Estimates for ideal, clean interfaces

Al(111) on RhSi(001) (FeSi structure) was studied in ML-estimated r²SCAN+rVV10 (remark: this method has passed no lab check, and failed one on pairs that react), where its work of separation equals 2.55 J/m^2.

hexagonal TiSe(10-10) grown on fcc Ag(111) was studied in ML-estimated r²SCAN+rVV10, where its work of separation equals 1.04 J/m^2.

cubic LaSe(100) grown on pyrite-type RuTe$_2$(100) was studied in ML-estimated r²SCAN+rVV10 (remark: this method failed a lab check: work of separation), where its work of separation equals 1.25 J/m^2.

delafossite PtCoO$_2$(01-12) grown on cubic LaP(100) was studied in ML-estimated r²SCAN+rVV10 (remark: this method failed a lab check: work of separation), where its work of separation equals 1.7 J/m^2.

Within ML-estimated r²SCAN+rVV10, cubic ZnSe(110) grown on tetragonal SrCu$_2$O$_2$(100) is found to have a work of separation of 0.55 J/m^2.

Within ML-estimated r²SCAN+rVV10, cubic LuPd(100) grown on orthorhombic Pd$_3$S(110) is found to have a work of separation of 4.48 J/m^2.

Within ML-estimated r²SCAN+rVV10, tetragonal Ag$_2$BaGeS$_4$(100) grown on fluorite CaF$_2$(111) is found to have a work of separation of 0.36 J/m^2.

Within ML-estimated r²SCAN+rVV10, cubic MgPd(100) grown on cubic TiN(100) is found to have a work of separation of 1.93 J/m^2.

Fm-3m Au(100) on Pm-3m Pd3Sn(100) was studied in ML-estimated r²SCAN+rVV10, where its work of separation equals 3.5 J/m^2.

cubic ScB$_{12}$(111) grown on cubic YMg(100) was studied in ML-estimated r²SCAN+rVV10, where its work of separation equals 4.46 J/m^2.

Within ML-estimated r²SCAN+rVV10, fcc Pt(110) grown on hexagonal SrAg$_5$(0001) is found to have a work of separation of 3.39 J/m^2.

Within ML-estimated r²SCAN+rVV10, hexagonal WSe$_2$(0001) grown on monoclinic PbTi$_3$O$_7$(001) is found to have a work of separation of 0.32 J/m^2.

antifluorite Rh$_2$P(100) grown on rhombohedral RbLaO$_2$(10-14) was studied in ML-estimated r²SCAN+rVV10 (remark: this method failed a lab check: work of separation), where its work of separation equals 1.35 J/m^2.

Within ML-estimated r²SCAN+rVV10, rhenium diboride-type ReB$_2$(10−10) with a Ni(001) overlayer (remark: this method has passed no lab check, and failed one on pairs that react) is found to have a work of separation of 5.19 J/m^2.

Within ML-estimated r²SCAN+rVV10, rhombohedral PtTe(0001) grown on orthorhombic Pt$_2$Ge$_3$(100) is found to have a work of separation of 1.29 J/m^2.

F-43m CdS(100) on R-3 Ba2BiSbO6(01-12) was studied in ML-estimated r²SCAN+rVV10, where its work of separation equals 1.01 J/m^2.

Within ML-estimated r²SCAN+rVV10, hexagonal LaCu$_2$(0001) grown on cubic RbCaF$_3$(100) (remark: this method failed a lab check: work of separation) is found to have a work of separation of 0.49 J/m^2.

Within ML-estimated r²SCAN+rVV10, TaN-ended TaN(0001) (ε-TaN type) with a Cu(001) overlayer (remark: this method has passed no lab check, and failed one on pairs that react) is found to have a work of separation of 2.31 J/m^2.

Within ML-estimated r²SCAN+rVV10, I4/mmm TiGa3(112) on I4/mmm Pt2Si(112) is found to have a work of separation of 2.86 J/m^2.

tetragonal Ti$_5$Te$_4$(110) grown on tetragonal NbPd$_3$(112) was studied in ML-estimated r²SCAN+rVV10, where its work of separation equals 1.94 J/m^2.

I4/mmm Sr2TiO4(001) on P213 ZrOS(110) was studied in ML-estimated r²SCAN+rVV10, where its work of separation equals 1.02 J/m^2.

Within ML-estimated r²SCAN+rVV10, cubic TaC(100) grown on TiO$_2$(100) (P4$_2$/mnm) (remark: this method failed a lab check: work of separation) is found to have a work of separation of 0.91 J/m^2.

Within ML-estimated r²SCAN+rVV10, α-MoB-type MoB(112) with a Hf(0001) overlayer (remark: this method has passed no lab check, and failed one on pairs that react) is found to have a work of separation of 4.53 J/m^2.

1T'-MoTe$_2$(001) grown on monoclinic Ni$_3$Sn$_4$(001) was studied in ML-estimated r²SCAN+rVV10, where its work of separation equals 0.77 J/m^2.

orthorhombic Sr$_2$PdO$_3$(001) grown on cubic GaAs(111)A was studied in ML-estimated r²SCAN+rVV10, where its work of separation equals 0.98 J/m^2.

R-3m PdCoO2(01-15) on Pnma HfSi(210) was studied in ML-estimated r²SCAN+rVV10, where its work of separation equals 3.21 J/m^2.

rutile-type MgF$_2$(100) with a Cd(0001) overlayer was studied in ML-estimated r²SCAN+rVV10 (remark: this method failed a lab check: a work of adhesion's change between two substrates), where its work of separation equals 0.28 J/m^2.

Within ML-estimated r²SCAN+rVV10, orthorhombic LaRh(010) grown on cubic HfN(100) is found to have a work of separation of 1.48 J/m^2.

CrB-type TaB(111) grown on antifluorite Ir$_2$P(100) was studied in ML-estimated r²SCAN+rVV10, where its work of separation equals 6.04 J/m^2.

Within ML-estimated r²SCAN+rVV10, tetragonal TiAl$_3$(112) grown on hexagonal YCu$_5$(10-10) is found to have a work of separation of 2.73 J/m^2.

Within ML-estimated r²SCAN+rVV10, monoclinic Nb$_2$Se(001) grown on tetragonal TiAl(110) is found to have a work of separation of 1.71 J/m^2.

Within ML-estimated r²SCAN+rVV10, R3m BaTiO3(11-20) on F-43m GaN(110) is found to have a work of separation of 1.27 J/m^2.